Properties predicted by machine learning for real and hypothetical materials (not simulated directly)

TiN deposited on ZnSe(110); ML-r²SCAN; specific interface energy γi 1.57 J m⁻²
Nb₂Se deposited on AlN(0001); ML-r²SCAN; specific interface energy γi 1.82 J m⁻²
ZrVSi deposited on 3C-SiC(110); ML-r²SCAN; specific interface energy γi 2.10 J m⁻²
AuCu deposited on InAs(110); ML-r²SCAN; specific interface energy γi 0.67 J m⁻²
Hf₂Cu deposited on 4H-SiC(0001); ML-r²SCAN; specific interface energy γi 1.00 J m⁻²
TiH2 on Si(111); ML-r²SCAN; specific interface energy γi 0.89 J m⁻²
MgCu₂ deposited on diamond(110); ML-r²SCAN; specific interface energy γi 4.15 J m⁻²
Zr₃Ga₂ deposited on GaSb(110); ML-r²SCAN; specific interface energy γi 0.37 J m⁻²
ScRh deposited on AlGaN₂(0001); ML-r²SCAN; specific interface energy γi 1.17 J m⁻²
NbNi₃ deposited on CdSe(0001); ML-r²SCAN; specific interface energy γi 0.96 J m⁻²
Rh₂Sn deposited on AlP(110); ML-r²SCAN; specific interface energy γi 0.39 J m⁻²
Y₅Sn₃ deposited on CdTe(110); ML-r²SCAN; specific interface energy γi -0.80 J m⁻²
Hf₅Si₃ deposited on InP(100); ML-r²SCAN; specific interface energy γi -0.04 J m⁻²
YPb₂ deposited on GaN(0001̄); ML-r²SCAN; specific interface energy γi 0.61 J m⁻²
Au₃Cu deposited on AlN(101̄0); ML-r²SCAN; specific interface energy γi 1.92 J m⁻²
MgIr₂ deposited on InGaAs₂(001); ML-r²SCAN; specific interface energy γi 0.66 J m⁻²
LaPb₃ deposited on AlN(0001); ML-r²SCAN; specific interface energy γi 1.30 J m⁻²
Ga deposited on c-BN(001); ML-r²SCAN; specific interface energy γi 4.28 J m⁻²
PtSn₂ deposited on GaAs(110); ML-r²SCAN; specific interface energy γi 0.82 J m⁻²
ScNiGa₂ deposited on CdSe(0001̄); ML-r²SCAN; specific interface energy γi -0.38 J m⁻²
VPt₂ deposited on AlP(001); ML-r²SCAN; specific interface energy γi 0.66 J m⁻²
NbGa₃ deposited on ZnTe(001); ML-r²SCAN; specific interface energy γi 1.13 J m⁻²
Ni₃Ge deposited on InAs(100); ML-r²SCAN; specific interface energy γi 1.04 J m⁻²
ScSe on InAs(110); ML-r²SCAN; specific interface energy γi 0.06 J m⁻²
Sr deposited on GaSb(110); ML-r²SCAN; specific interface energy γi -2.56 J m⁻²
Ti₂Ga deposited on GaN(101̄0); ML-r²SCAN; specific interface energy γi -0.08 J m⁻²
Hf3Si2 on 3C-SiC(110); ML-r²SCAN; specific interface energy γi 2.12 J m⁻²
ZrC deposited on ZnS(001); ML-r²SCAN; specific interface energy γi -0.17 J m⁻²
ScRe₂ deposited on GaSb(110); ML-r²SCAN; specific interface energy γi 0.46 J m⁻²
Mo₃Ge deposited on InAlAs₂(001); ML-r²SCAN; specific interface energy γi 1.35 J m⁻²
BeAu deposited on AlGaN₂(101̄0); ML-r²SCAN; specific interface energy γi 0.43 J m⁻²
VH2 on SiGe(110); ML-r²SCAN; specific interface energy γi 1.15 J m⁻²